Estimates, from a fitted model

# ML-estimated Debye characteristic temperature [K]; ML-estimated energy of formation [eV/atom]; ML-estimated coefficient of thermal expansion [10⁻⁶/K]; ML-estimated thermal conductivity λ [W/(m K)]
osmium lead oxide Os₂Pb₂O₇ 320, -1.22, 6.5, 3.5
intermetallic Tb₂₆Os₈In₉ 210, -0.48, 11, 1.1
ReTeSe₀.₉₆O₀.₀₄ 230, -0.33, 10, 4.6
As2 Ru2 Tm1 290, -0.76, 13, 13
samarium thallium copper oxide SmTlCuO₃ 280, -2.00, 13, 2.1
calcium palladium silicide CaPd₂Si 260, -0.82, 15, 32
TmCuAu5 190, -0.40, 15, 37
intermetallic Ta₁.₆Ti₁.₄ 190, -0.02, 7.0, 15
intermetallic Nd₀.₀₈La₀.₉₂Ni₅ 360, -0.26, 12, 32
SrOs1.96Mo0.04As2 230, -0.41, 14, 10
cadmium tin sulfide Cd₂SnS₄ 230, -0.66, 10, 1.4
lanthanum nickel antimonide LaNi₄Sb₁₂ 270, -0.32, 13, 11
Au1 P1 Yb1 220, -0.97, 14, 2.5
B8 Fe1 Nb10 Rh18 390, -0.54, 9, 7.7
Au1 Si3 Sm1 360, -0.51, 11, 22
ScCo3B (Pm-3m) 500, -0.43, 10, 20
barium phosphide Ba₂P 160, -0.95, 20, 3.2
S1 Sb12 190, -0.05, 15, 6.3
sodium manganese selenide Na₆Mn₂Se₇ 190, -0.95, 30, 0.9
intermetallic Nb₂.₈₆Fe₁₀.₁₄ 400, -0.10, 10, 17
nickel osmium oxide Ni₂Os₂O₇ 470, -1.18, 6.8, 9
yttrium antimonide Y₃Sb₄ 250, -1.06, 13, 10
BaP2Cu9 290, -0.22, 16, 22
lanthanum tungsten sulfide LaWS₅ 230, -1.20, 13, 1.3